Estimates, from a fitted model

Columns: ML-estimated thermal conductivity [W/(m K)]; ML-estimated bulk modulus B [gigapascals]; ML-estimated Young's modulus [gigapascals]; ML-estimated atomic volume [Å³]; ML-estimated highest optical phonon frequency [wavenumbers]
KBaAs 1.1 26 32 36 152
Nd3Bi5O12 1.3 71 90 16.6 633
cubic CuCr1.82Sn0.18S4 (Fd-3m) 2.0 90 90 17.3 389
In0.75Au0.25N 13 140 140 14.5 712
ZrSiNi 9 170 260 14.9 388
WBr3N 1.3 14 21 28 885
Bi3InCd2Se8 0.53 42 46 27 190
RbZnGe 4.2 29 41 29 240
ZnAgAsS4 (I-4) 1.0 37 47 22 403
GeTe3Yb 0.9 33 40 31 240
SrAl2GeS6 1.1 41 57 22 502
BeAg2GeSe4 0.62 57 53 23 480
PInTi2O8 2.8 130 150 12.0 1086
Bi1.88Cr0.12S3 0.73 37 48 25 317
In1.7Ga0.3O3 8 190 180 12.4 663
Co5PAl2 13 180 220 11.4 448